Properties predicted by machine learning for possibly hypothetical materials:

1. PdTe2 (0001) [P-3m1]/TiRu (100) [Pm-3m] interface: ML-r²SCAN+rVV10 (remark: this method failed a lab check) separation work 3.0 J m-2
2. ZrSi2 (010) [Cmcm]/CdSe (100) [F-43m] interface: ML-r²SCAN+rVV10 (remark: this method failed a lab check) separation work 1.8 J m-2